# Properties predicted by machine learning for real and hypothetical materials (not calculations)

| crystal | space group | system | method | result |
|---|---|---|---|---|
| Ba$_{18}$MgGa$_{11}$Al$_6$ (0001) surface | P$\bar{6}$2m | - | ML-DFT (r2SCAN) | r²SCAN ΔE$_{ads}$(H) -0.58 eV |
| ZrMnRh$_4$Zn$_2$ (113) surface | P4/mmm | - | ML-RPBE | H adsorption energy (RPBE) -0.66 eV |
| Ag$_2$SiO$_3$ (010) surface | Imm2 | - | ML-DFT (r2SCAN) | adsorption energy of CH$_3$ calculated with the r²SCAN functional 0.69 eV |
| La2FeO2 | I4/mmm | (001) surface | ML-RPBE | S adsorption energy (RPBE) -2.53 eV |
| WOTe$_7$Cl$_5$ (210) surface | Pcca | - | an ML model of the study of adsorption in HSE06+D4 (starting from r²SCAN+rVV10's structures) | E$_{ads}$ of CO (HSE06+D4) -0.23 eV |
| Pt$_3$Se$_2$ (10$\bar{1}$1) surface | R32 | - | ML-DFT (r2SCAN) | r²SCAN ΔE$_{ads}$(H) -0.09 eV |
| NiIr$_5$ (131) surface | Cmmm | - | ML-RPBE | C adsorption energy (RPBE) 1.50 eV |
| Ni$_{15}$Zn$_{12}$Hf$_2$As$_2$ (10$\bar{1}$) surface | C2/m | - | ML-RPBE | N adsorption energy (RPBE) -0.34 eV |
| Tl5PbSi3 | I4/mmm | (001) surface | ML-RPBE | O adsorption energy (RPBE) 0.78 eV |
| Bi3PaO7 | Cmcm | (011) surface | an ML model of the study of adsorption in HSE06+D4 (starting from r²SCAN's structures) | E$_{ads}$ of CO (HSE06+D4) -0.38 eV |
| La$_3$NTe (121) surface | Pnma | - | an ML model of the study of adsorption in HSE06+D4 (starting from r²SCAN's structures) | ΔE$_{ads}$ of H (HSE06-D4) -1.16 eV |
| Ga$_3$O$_3$(PO$_4$) | R3m | (11$\bar{2}$0) surface | ML-RPBE | H adsorption energy (RPBE) -0.32 eV |
| Sc$_2$Fe$_3$Si (01$\bar{1}$2) surface | R$\bar{3}$m | - | ML-RPBE | ΔE_H$_2$O* (RPBE) -0.79 eV |
| Fe$_6$ZnP$_4$ (0001) surface | P$\bar{6}$m2 | - | ML-DFT (r2SCAN) | r²SCAN ΔE$_{ads}$(H) -0.69 eV |
| Sc$_2$C$_3$ (411) surface | I$\bar{4}$3d | - | an ML model of the study of adsorption in HSE06 (starting from r²SCAN's structures) | F adsorption energy (HSE06) -2.99 eV |
| ZrMn$_2$P$_4$ (010) surface | Cmcm | - | ML-RPBE | ΔE_CH$_3$* (RPBE) 0.52 eV |
| Ru$_4$AlIn$_2$Sn (211) surface | P4/mmm | - | ML-RPBE | ΔE_OH* (RPBE) -0.21 eV |
| HfIn$_6$Cu$_3$Au$_2$ (102) surface | I4/mmm | - | ML-RPBE | ΔE_CO* (RPBE) -1.17 eV |
| AuCAs (11$\bar{1}$) surface | Pm | - | ML-RPBE | O adsorption energy (RPBE) 1.26 eV |
| Pd$_8$Sb$_2$Te (001) surface | C2/m | - | ML-RPBE | Cl adsorption energy (RPBE) -0.31 eV |
| Y$_7$ThCu$_{40}$Si$_{24}$ (100) surface | Imm2 | - | ML-RPBE | H adsorption energy (RPBE) -0.46 eV |
| Co$_3$Zn (0001) surface | P6$_3$/mmc | - | ML-DFT (r2SCAN) | adsorption energy of NH$_3$ calculated with the r²SCAN functional -0.75 eV |
| TmMoO4Cl | C2/m | (001) surface | ML-RPBE | H adsorption energy (RPBE) 0.32 eV |
| LaThCo4B4 | P4/mmm | (111) surface | an ML model of the study of adsorption in HSE06+D4 (starting from r²SCAN's structures) | ΔE$_{ads}$ of O (HSE06-D4) -2.21 eV |